Machine-learning estimates, not calculations

Calculations on the manganese–selenium complex (MnAl–SeN) in wurtzite AlN with surrogate HSE06 hybrid DFT yield a binding energy (p-type limit, EF = Ev, isolated defects minus complex) of -0.54 eV.
Calculations on molybdenum interstitial migration in 3C-SiC (+2 charge state) with ML-estimated r2SCAN meta-GGA yield a migration barrier of 2.49 eV.
Calculations on interstitial Co next to interstitial O in diamond cubic Si (Fd-3m) with surrogate HSE06 hybrid DFT (remark: shallow levels aren't counted) yield a trap level Et − Ev (+1/0) of 1.11 eV.
Calculations on the tin–strontium complex (SnZr–SrZr) in monoclinic ZrO2 with surrogate HSE06 hybrid DFT yield a binding energy ((Sn_Zr–Sr_Zr)^{0} formed from Sn_Zr^{0} + Sr_Zr^{0}, isolated defects minus complex) of 0.52 eV.
Calculations on the bismuth–tellurium complex (BiGe–TeGe) in diamond-cubic Ge with ML-predicted HSE06 hybrid DFT yield a binding energy (neutral defects, isolated defects minus complex) of 0.33 eV.
Calculations on As on Hf's site next to Y on Hf's site in monoclinic HfO2 (P21/c) with ML-predicted HSE06 hybrid DFT yield a binding energy ((As_Hf–Y_Hf)^{+1} formed from As_Hf^{+1} + Y_Hf^{0}, isolated defects minus complex) of 0.54 eV.
With ML-estimated HSE06 hybrid DFT, we obtain for Nb on Be's site next to interstitial Na in wurtzite BeO (P63mc) a binding energy (neutral defects, isolated defects minus complex) of 2.77 eV.
With estimated HSE06 hybrid DFT, we obtain for the fluorine–nitrogen complex (F_N–N_i) in wurtzite GaN (remark: shallow levels aren't counted) a trap level Et − Ev (+2/+1) of 0.32 eV.
Calculations on the strontium–vacancy pair moving on the carbon sublattice in diamond-cubic C (+2 charge state) with estimated r2SCAN meta-GGA yield a migration barrier of 7.45 eV.
With ML-predicted HSE06 hybrid DFT, we obtain for the hafnium–sulfur complex (HfAl–SO) in sapphire (Al2O3) (remark: shallow levels aren't counted) a trap level Et − Ev (0/-1) of 7.05 eV.
Calculations on the silicon–tantalum complex (SiIn–TaIn) in ZB InP with ML-predicted HSE06 hybrid DFT (remark: shallow levels aren't counted) yield a trap level Et − Ev (+2/+1) of 0.92 eV.
With estimated HSE06 hybrid DFT, we obtain for Ba on Zn's site next to Ta on Zn's site in wurtzite ZnO (P63mc) a binding energy ((Ba_Zn–Ta_Zn)^{+1} formed from Ba_Zn^{0} + Ta_Zn^{+1}, isolated defects minus complex) of 0.07 eV.
With ML-estimated HSE06 hybrid DFT, we obtain for the selenium–lithium complex (Se_O–Li_i) in alpha-quartz SiO2 (P3221) (remark: shallow levels aren't counted) a trap level Et − Ev (+3/+1) of 0.15 eV.
Calculations on Cu on Al's site next to interstitial Mn in rhombohedral LaAlO3 (R-3c) with ML-HSE06 hybrid DFT yield a binding energy ((Cu_Al–Mn_i)^{+2} formed from Cu_Al^{-1} + Mn_i^{+3}, isolated defects minus complex) of 1.35 eV.
Calculations on the phosphorus–oxygen complex (P_Zr–O_i) in ordered Hf0.5Zr0.5O2 (Pc) (modeled as an ordered alloy) with ML-predicted HSE06 hybrid DFT (remark: shallow levels aren't counted) yield a trap level Et − Ev (+3/+1) of 0.93 eV.
With surrogate HSE06 hybrid DFT, we obtain for the indium–oxygen complex (In_Ge–O_i) in alpha-quartz GeO2 a binding energy (EF = Ev + Eg/2, isolated defects minus complex) of 0.23 eV.